Approximate values: calculated results with some random noise added.

For Zr migration by the interstitial mechanism in SiC (P63mc, 4H, charge +4), approximate r2SCAN gives the migration barrier in the (0 0 1) plane as about 1.75 eV.
For interstitial boron (Bᵢ) diffusion in AlN (P6₃mc, wurtzite, q=+3), we find the approximate r2SCAN migration barrier in the (0 0 1) plane to be 0.43 eV.
Note that the approximate r2SCAN migration energy (Em) parallel to [1 0 0] for interstitial tungsten (Wᵢ) diffusion in HfO₂ (Pca2₁, polar orthorhombic, q=+2) is 2.83 eV.
The migration energy (Em) for three-dimensional transport for diffusion of oxygen-site sulfur via oxygen vacancies in GeO₂ (P4₂/mnm, rutile, q=0), according to approximate HSE06, is 3.73 eV.
Estimated migration energy (Em) parallel to [1 0 0] for Zn migration by the interstitial mechanism in HfZrO4 (Pc, ordered ferroelectric, charge +2) (approximate HSE06): about 1.94 eV.
The short answer is that the approximate HSE06 migration energy (Em) parallel to [0 0 1] for interstitial antimony (Sbᵢ) diffusion in HfSiO₄ (I4₁/amd, zircon-type, q=-1) is about 0.40 eV.
For reference, the approximate HSE06 migration energy (Em) for three-dimensional transport for Zn migration by the interstitial mechanism in BAs (F-43m, zinc-blende, charge +2) is about 1.55 eV.
With the approximate r2SCAN functional, the migration energy (Em) for three-dimensional transport for Cu migration by the interstitial mechanism in C (Fd-3m, diamond-cubic, charge +1) (remark: The lowest form's or the saddle's largest moves, in the smaller cell and then in HSE06, add up to over 0.8 Å, so HSE06's value is less sure) works out to 0.30 eV.
Turning to diffusion of oxygen-site fluorine via oxygen vacancies in ZrO₂ (P4₂/nmc, tetragonal, q=+3) (remark: The guest and the vacancy have formal charges of one sign, so they may repel, and be kept together only by the definition), the approximate r2SCAN migration barrier in the (0 0 1) plane amounts to about 0.90 eV.
Here the migration energy (Em) for three-dimensional transport for Ni migration by the vacancy mechanism in MgO (Fm-3m, rock-salt, on Mg's site, paired with a vacancy of Mg, charge -2, unpaired electrons: 2) is given by approximate r2SCAN as 2.00 eV.
With approximate r2SCAN, the migration energy (Em) parallel to [0 0 1] for interstitial aluminum (Alᵢ) diffusion in Si₃N₄ (P6₃/m, β-phase, q=+3) is 0.5 eV.
For a system consisting of interstitial potassium (Kᵢ) diffusion in Sc₂O₃ (Ia3̄, bixbyite, q=+1), the approximate r2SCAN migration energy (Em) for three-dimensional transport is about 2.08 eV.
According to approximate HSE06, the migration energy (Em) for three-dimensional transport for interstitial titanium (Tiᵢ) diffusion in Y₂O₃ (Ia3̄, bixbyite, q=+2, unpaired electrons: 2) equals 1.97 eV.
Within the approximate r2SCAN approximation, the migration energy (Em) parallel to [0 1 0] for Pd migration by the interstitial mechanism in YF3 (Pnma, orthorhombic, charge 0) takes the value about 0.84 eV.
Approximate HSE06 | interstitial palladium (Pdᵢ) diffusion in SiC (F4̄3m, 3C, q=0) | migration energy (Em) for three-dimensional transport | 2.2 eV
In this work, the migration energy (Em) for three-dimensional transport for interstitial aluminum (Alᵢ) diffusion in GaAs (F4̄3m, zinc-blende, q=+1) at the approximate HSE06 level is 1.4 eV.
For interstitial palladium (Pdᵢ) diffusion in La₂O₃ (P3̄m1, hexagonal, q=0), the migration barrier in the (0 0 1) plane at the approximate HSE06 level of theory is about 0.14 eV.
The approximate r2SCAN number for the migration barrier in the (0 0 1) plane of Pt migration by the interstitial mechanism in BN (P63/mmc, hexagonal, charge 0) is 0.3 eV.
